Rough figures, taken from calculations and perturbed at random

[approximate HSE06] baddeleyite-type HfO2, niobium–hydrogen complex (Nb_Hf–H_i): E_bind (neutral defects, positive = bound) = 1.46 eV
[approximate HSE06] alpha-Al2O3, chlorine–vacancy complex (Cl_O–V_Al) (remark: Cl_O–v_Al can rearrange into a lower defect; v_Al can rearrange into a lower defect): E_bind (Cl_O^+1 + V_Al^0 → (Cl_O-V_Al)^+1, positive = bound) = 2.75 eV
[approximate HSE06] alpha-GaN, beryllium–phosphorus complex (Be_Ga–P_N) (remark: Be_Ga–P_N(+5) can rearrange into a lower defect; Be_Ga–P_N(+5) has rearranged away from the named sites; Be_Ga–P_N(+5) may not be converged; Be_Ga–P_N can rearrange into a lower defect): E_bind (E_F at the VBM, positive = bound) = 3.47 eV
[approximate HSE06] alpha-quartz SiO2, carbon–vacancy complex (C_O–V_O) (remark: the host may rearrange around C_O–v_O(+4); C_O–v_O(+4) may not be converged): E_bind (C_O^+2 + V_O^+2 → (C_O-V_O)^+4, positive = bound) = -2.13 eV
[approximate HSE06] 3C-SiC (#216), carbon–vacancy complex (C_Si–V_Si) (remark: C_Si–v_Si can rearrange into a lower defect; v_Si can rearrange into a lower defect): E_bind (C_Si^0 + V_Si^0 → (C_Si-V_Si)^0, positive = bound) = 0.57 eV